Estimates, from a fitted model

Table. ML-estimated energy gap [electron volts].
RbCe2Ag3Te5: 1.07
SrLiPSe4: 2.59
BeBiS: 0.65
HSbSe2: 1.49
MoS1.3Se0.7: 1.80
HSb(PSe3)2: 1.93
C0.97B0.03: 3.87
Cs2SnI5.59Br0.41: 1.25
Al3CaLiO16P4: 8.04
MnCeSe3: 0.77
InSbSe3: 1.24
TlHgBiS3: 1.59
trigonal Pb2Li2Se5 (P-3m1, trigonal): 0.82
MnO0.55Se0.35S0.095Mo0.005 (Fm-3m): 2.62
rhombohedral TlSmO0.2S1.8 (R-3m, rhombohedral): 2.06
Al1.7Ga0.3O3: 7.98
BaNiSeO: 0.77
EuSb1.9Zn2Rh0.1: 0.54
ZnAl4As4Se: 2.22
K3BiO4F: 2.66
Rb0.4Cs0.6CaF3: 10.64
Na2AgGeSe4: 1.87
CuErEuO3: 2.04
Ta0.9Sb0.1Cu3Se4: 2.28